{"formula": "monoclinic TlHgPSeO7", "sg": "C2/c", "xc": "ML-DFT-r2SCAN", "E_f [eV per atom]": -1.28}
{"formula": "tetragonal FeRuRh2(201) surface", "sg": "P4/mmm", "xc": "ML-DFT-r2SCAN", "γ_surf [J m-2]": 2.43}
{"formula": "Dy2Ti2SnSe2S2", "sg": "P-4m2", "xc": "ML-r²SCAN+D4", "bulk modulus K [GPa]": 89}
{"formula": "monoclinic Li3CuP3", "sg": "C2/m", "xc": "ML-DFT-r2SCAN", "predicted band-gap energy [eV]": 0.00}
{"formula": "Tl(0001)/1L-MoTe2 junction", "xc": "ML-r²SCAN+rVV10 with HSE06 band edges", "remark": "this method failed a lab check", "barrier height ΦBn [eV]": 0.35}
{"formula": "CdBeSe2", "sg": "Pmc21", "case": "(110) surface", "xc": "ML-DFT-r2SCAN", "ionization potential [eV]": 6.05}
{"formula": "Zr3Sb4", "sg": "I-43d", "case": "(100) surface", "xc": "ML-DFT-r2SCAN", "γ_surf [J m-2]": 0.83}
{"formula": "Cd0.125Mg0.875Se/In0.625Ga0.375As0.4375P0.5625 on InP(110)", "xc": "ML-HSE06 + SOC", "remark": "this method failed a lab check", "VBO (Cd0.125Mg0.875Se relative to In0.625Ga0.375As0.4375P0.5625) [eV]": -1.48}